Machine-learning estimates for real and hypothetical materials (not first-principles results)

According to ML-r²SCAN+rVV10 with HSE06 band edges, InAs(110) contacted by NiSi(001) (remark: this method failed a lab check) has a barrier height ΦBp of 0.6 eV. At the ML-r²SCAN and r²SCAN+rVV10 level, BaSm2Te4 (space group Pnma, orthorhombic) shows a vibrational part of the static dielectric constant of 8.